Surrogate-model predictions

Compound	Functional	Work of separation [J/m²]
W(100) [Pm-3n] on tetragonal Fe2B(001)	ML-predicted r2SCAN+rVV10	6.15
R-3m PdCoO2(01-15) on P63/m Nb3Se4(10-10)	ML-predicted r2SCAN+rVV10	2.07
tetragonal TaBO4(110) on tetragonal InPS4(100)	ML-predicted r2SCAN+rVV10	0.83
Fd-3m Gd2Ti2O7(100) on I4/mmm CaO2(001)	ML-predicted r2SCAN+rVV10	0.96